Task: estimate the ML-r²SCAN result for ZrSi2Al4 [Cmmm, no. 65].
Answer: plasma energy ħω_p 5.4 eV

Task: estimate the ML-r²SCAN result for Pt2Rh3Fe3 [Pmmm, no. 47].
Answer: plasma energy ħω_p 4.7 eV

Q: What does ML-r²SCAN give for Ru/Mo site exchange in RuMo3Zr2 [P63/mmc, no. 194] (charge: 0)?
A: The site-exchange energy for two neighboring atoms is 0.2 eV.

Q: What does ML-r2SCAN+rVV10 give for melt-quenched amorphous ZrHfAlNbON (22.8 at.% Zr, 6.3 at.% Hf, 6.3 at.% Al, 1.9 at.% Nb, 43.3 at.% O and 19.4 at.% N) (remark: a learned potential made the glass)?
A: The E-modulus is 152 GPa.

Task: estimate the ML-r2SCAN+rVV10 with HSE06 band edges result for the KHoS2(10-14) (R-3m)/BeS(110) (F-43m) heterojunction (remark: 4f levels left out).
Answer: Ev(KHoS2) - Ev(BeS) 0.6 eV

Task: estimate the ML-r2SCAN+U result for Cu2Se3O10 [P1, no. 1].
Answer: bulk modulus B0 34 GPa

Task: estimate the ML-r2SCAN with HSE06 band edges result for the Ru2B3/c-BN(001) metal-semiconductor junction (remark: this method failed a lab check).
Answer: Schottky barrier to the conduction band 3.1 eV

Q: What does ML-r2SCAN+rVV10 with HSE06 band edges give for P6/mmm LaCu2(10-11) on Fm-3m BaS(100) (remark: this method failed a lab check)?
A: The Schottky barrier to the conduction band is 0.2 eV.